Surrogate-model predictions

estimated r2SCAN+rVV10 gives cubic TiIr3 (100) covered by cubic TiRu (100) a work of separation of 6.06 J/m2. estimated r2SCAN+rVV10 predicts that hexagonal Hf5Al3N (10-10) covered by CsCl-type HoRh (110) has a work of separation of 3.24 J/m2. estimated r2SCAN+rVV10 gives Be (0001)/Sn-terminated SrSnO3 (010) (remark: this method failed a lab check: a work of adhesion's change between two substrates) a work of separation of 2.36 J/m2. estimated r2SCAN+rVV10 gives P4/mmm CoPt(101) on P21/c Pd7Se2(100) a work of separation of 2.75 J/m2. estimated r2SCAN+rVV10 predicts that β-Li3Sb (110) covered by sulvanite-type Cu3TaTe4 (110) has a work of separation of 0.89 J/m2. estimated r2SCAN+rVV10 gives tetragonal Cr5B3 (112) covered by tetragonal Pt2Si (100) a work of separation of 4.33 J/m2. estimated r2SCAN+rVV10 gives NiAl (110)/ZnTiO3 (0001) (remark: this method failed a lab check: a work of adhesion's change between two substrates) a work of separation of 1.21 J/m2. estimated r2SCAN+rVV10 gives NaCl-type LiI (110) covered by zinc-blende BN (110) a work of separation of 0.31 J/m2. estimated r2SCAN+rVV10 gives orthorhombic SrCO3 (001) covered by TaN (11-20) [P-6m2] (remark: this method failed a lab check: work of separation) a work of separation of 1.73 J/m2. estimated r2SCAN+rVV10 predicts that R-3m MoB2(10-11) on Cmcm TaB(010) has a work of separation of 5.24 J/m2. estimated r2SCAN+rVV10 gives cubic SrF2 (111) covered by hexagonal C (0001) (remark: this method failed a lab check: work of separation) a work of separation of 0.24 J/m2. estimated r2SCAN+rVV10 predicts that cubic SrMg (100) covered by cubic HfB12 (110) has a work of separation of 3.1 J/m2. estimated r2SCAN+rVV10 predicts that cubic BaO (100) covered by tetragonal Ba2Nb5O9 (001) (remark: this method failed a lab check: work of separation) has a work of separation of 1.58 J/m2. estimated r2SCAN+rVV10 predicts that tetragonal WB (001) covered by rhombohedral Bi (01-12) has a work of separation of 1.63 J/m2. estimated r2SCAN+rVV10 gives Pnnm CrB4(001) on P-3m1 PtSe2(0001) a work of separation of 1.17 J/m2. estimated r2SCAN+rVV10 gives tetragonal W2B (211) covered by fcc Cu (100) a work of separation of 3.88 J/m2. estimated r2SCAN+rVV10 gives monoclinic Gd3BiO3 (100) covered by D03-ordered Fe3Al (110) (remark: this method failed a lab check: work of separation) a work of separation of 2.28 J/m2. estimated r2SCAN+rVV10 gives rhombohedral LiRhO2 (10-14) covered by tetragonal ScPO4 (110) a work of separation of 0.98 J/m2. estimated r2SCAN+rVV10 gives CuPd (110)/Li2O (111) (remark: this method failed a lab check: a work of adhesion's change between two substrates) a work of separation of 0.87 J/m2. estimated r2SCAN+rVV10 predicts that NaCl-type PaN (111) covered by cubic HoTe (100) has a work of separation of 1.97 J/m2. estimated r2SCAN+rVV10 gives Pm-3m HoTl(110) on Fd-3m LaRu2(110) a work of separation of 3.14 J/m2. estimated r2SCAN+rVV10 predicts that rhombohedral CaSnF6 (01-12) covered by FeB-type TiB (001) (remark: this method failed a lab check: work of separation) has a work of separation of 3.63 J/m2. estimated r2SCAN+rVV10 predicts that Al3Sc (111)/MoB2 (10−14) (remark: this method has passed no lab check, and failed one on pairs that react) has a work of separation of 3.15 J/m2. estimated r2SCAN+rVV10 predicts that cubic CaO (100) covered by wurtzite-stannite Cu2MgSiS4 (010) has a work of separation of 0.41 J/m2.